Formula	Symmetry	Method	Lowest plasma frequency [eV]
Sn3Ni3Al6Zr4Ca12	P-3m1, trigonal	ML-r2SCAN meta-GGA	1.07
Fe14AlMn9TiHf3	P4/mmm, tetragonal	ML-r2SCAN meta-GGA	1.67
IrMg5La	Cmcm, orthorhombic	ML-r2SCAN meta-GGA	2.49
Cu6LaBa2	P6/mmm, hexagonal	ML-r2SCAN meta-GGA	3.53
Bi4Y5Te	Immm, orthorhombic	ML-r²SCAN+rVV10	2.85
ZrMg14Ni	Amm2	ML-r2SCAN meta-GGA	3.11
Bi4Sn3Ti24Sb2	Pbcm, orthorhombic	ML-r2SCAN meta-GGA	1.55
Ni5Ir2Ta	Fmm2	ML-r2SCAN meta-GGA	2.85
Cr11MoY	Imm2, orthorhombic	ML-r2SCAN meta-GGA	0.96
Au3Y3La2	Immm, orthorhombic	ML-r2SCAN meta-GGA	2.78
FeSc4Te	P21/m, monoclinic	ML-r2SCAN meta-GGA	0.95
Ca5CdSb4	C2/m	ML-r²SCAN+rVV10	0.48
Cu9Pt2Sr	I41/amd, tetragonal	ML-r2SCAN meta-GGA	3.89
Ca2Pd3AuGa4	P-4m2	ML-r2SCAN meta-GGA	4.20
RuScCa2C4	C2/m, monoclinic	ML-r2SCAN meta-GGA	1.80
Sr5Rh2Sn	I4/mcm	ML-r2SCAN meta-GGA	1.52
AuNi2Ca2	Immm, orthorhombic	ML-r2SCAN meta-GGA	3.23
Co14NiRh	Cmmm	ML-r2SCAN meta-GGA	5.88
Ba2InAu2	C2/m	ML-r2SCAN meta-GGA	2.05
MgScNTe	R-3m	ML-r2SCAN meta-GGA	0.76
RuRe12Fe3V48	Pmc21, orthorhombic	ML-r2SCAN meta-GGA	3.06
Ag2Cu3Ti3ScSrSb6	P-3m1, trigonal	ML-r²SCAN+rVV10	0.77
AgZr2La	P4mm, tetragonal	ML-r2SCAN meta-GGA	2.86
SnPd2BaSi	P4/nmm, tetragonal	ML-r2SCAN meta-GGA	3.07